Neural-network predictions for materials that may not exist (not simulated directly).

AlxGa1−xAs (x = 0.5)/GaAs1−xPx (x = 0.25) heterojunction, strained to Si0.75Ge0.25 (001) by ML-HSE06 + spin-orbit coupling (remark: this method failed a lab check) -> hole barrier from the first layer into the second -0.14 eV
AlxGa1−xAs (x = 0.875)/AlxGa1−xP (x = 0.9375) heterojunction, strained to In0.625Al0.375As (001) by ML-HSE06 + spin-orbit coupling (remark: this method failed a lab check) -> hole barrier from the first layer into the second 0.24 eV
In0.5625Ga0.4375As/GaSb on InP(001) by ML-HSE06 + spin-orbit coupling (remark: this method failed a lab check) -> hole barrier from the first layer into the second -0.82 eV
AlP0.25Sb0.75/InP on In0.625Al0.375As(001) by ML-HSE06 + spin-orbit coupling (remark: this method failed a lab check) -> hole barrier from the first layer into the second 0.58 eV
InAs/In0.5Al0.5As0.625Sb0.375 on InP(110) by ML-HSE06 + spin-orbit coupling (remark: this method failed a lab check) -> hole barrier from the first layer into the second -0.10 eV
InAs1−xPx (x = 0.625)/Al0.5625Ga0.4375As0.4375Sb0.5625 heterojunction, strained to In0.625Al0.375As (001) by ML-HSE06 + spin-orbit coupling (remark: this method failed a lab check) -> hole barrier from the first layer into the second -0.40 eV
In0.75Al0.1875Ga0.0625As/GaSb heterojunction, strained to AlSb (001) by ML-HSE06 + spin-orbit coupling (remark: this method failed a lab check) -> hole barrier from the first layer into the second -0.54 eV
Al0.875Ga0.125As0.8125Sb0.1875/In0.75Al0.25P on GaAs0.25P0.75(001) by ML-HSE06 + spin-orbit coupling (remark: this method failed a lab check) -> hole barrier from the first layer into the second 0.45 eV
GaP/Al0.125Ga0.875As0.8125Sb0.1875 heterojunction, strained to InP (110) by ML-HSE06 + spin-orbit coupling (remark: this method failed a lab check) -> hole barrier from the first layer into the second -0.32 eV
Al0.5625Ga0.4375As0.0625Sb0.9375/HgxMg1−xSe (x = 0.25) heterojunction, strained to In0.125Al0.875Sb (001) by ML-HSE06 + spin-orbit coupling (remark: this method failed a lab check) -> hole barrier from the first layer into the second 1.44 eV
In0.4375Ga0.5625As0.6875P0.3125/AlxGa1−xAs (x = 0.5625) heterojunction, strained to GaAs (001) by ML-HSE06 + spin-orbit coupling (remark: this method failed a lab check) -> hole barrier from the first layer into the second 0.31 eV
Cd0.0625Zn0.9375O/AlN on GaN(0001) by ML-HSE06 + spin-orbit coupling (remark: this method failed a lab check) -> hole barrier from the first layer into the second 0.65 eV
Ge/InxGa1−xP (x = 0.75) heterojunction, strained to InP (001) by ML-HSE06 + spin-orbit coupling (remark: this method failed a lab check) -> hole barrier from the first layer into the second 0.97 eV
In0.6875Ga0.3125As0.625Sb0.375/InxGa1−xAs (x = 0.5) heterojunction, strained to AlP (001) by ML-HSE06 + spin-orbit coupling (remark: this method failed a lab check) -> hole barrier from the first layer into the second 0.63 eV
Al0.8125Ga0.1875As0.125Sb0.875/InP on GaSb(110) by ML-HSE06 + spin-orbit coupling (remark: this method failed a lab check) -> hole barrier from the first layer into the second 0.49 eV
In0.0625Al0.8125Ga0.125As/InxAl1−xAs (x = 0.3125) heterojunction, strained to GaAs (110) by ML-HSE06 + spin-orbit coupling (remark: this method failed a lab check) -> hole barrier from the first layer into the second -0.20 eV